Output of a DFT surrogate for materials that may not exist.

Q: What does ML-DFT-r2SCAN give for Y4PtFe3 [No. 25]?
A: The ρ × λ (worst axis) is 65 ×10⁻¹⁶ Ω m².

Q: What does ML-DFT-r2SCAN give for CaY4Co4B3W [No. 9]?
A: The ρ × λ (worst axis) is 62 ×10⁻¹⁶ Ω m².

Q: What does ML-DFT-r2SCAN give for Zr5Sn3C [No. 193]?
A: The ρ × λ (worst axis) is 35.8 ×10⁻¹⁶ Ω m².

Task: estimate the ML-r2SCAN+U result for Sr3CdCo2Te8 [No. 25].
Answer: ρ × λ (worst axis) 525 ×10⁻¹⁶ Ω m²